Approximate values: calculated results with some random noise added.

With the approximate HSE06 functional, the pairing energy for Fermi level in the middle of the gap (isolated defects minus complex) for hafnium incorporated on the gallium sublattice paired with silicon incorporated on the gallium sublattice in β-Ga2O3 (C2/m, no. 12) works out to -0.36 eV.
Note on Al on Hf's site next to Mg on Hf's site in monoclinic HfO2 (P21/c) (remark: the host may rearrange around Al_Hf–Mg_Hf(0)): pairing energy for Al_Hf⁰ + Mg_Hf⁰ -> (Al_Hf–Mg_Hf)⁰ (isolated defects minus complex) with approximate PBE0 is 1.18 eV.
The approximate HSE06 result for the pairing energy for neutral pair from neutral constituents (isolated defects minus complex) of interstitial O next to interstitial O in diamond cubic Si (Fd-3m) is 0.14 eV.
In the approximate HSE06 description of diffusion of interstitial gold in YOF (R-3m, no. 166, rhombohedral, +1 charge state), the E_mig within the (0 0 1) plane is 1.7 eV.
For the shift in band alignment of In0.5Al0.5As with respect to InP for Al- or In-site Sc at the In0.5Al0.5As-on-InP(001) interface (2D concentration of 1.43×10¹⁴ atoms per cm²), the approximate r2SCAN value is 0.0 eV.
The predicted E_mig within the (0 0 1) plane for Fe migration by the vacancy mechanism in GaN (P63mc, wurtzite, on Ga's site, paired with a vacancy of Ga, charge -3, unpaired electrons: 5), using approximate r2SCAN, is about 1.91 eV.
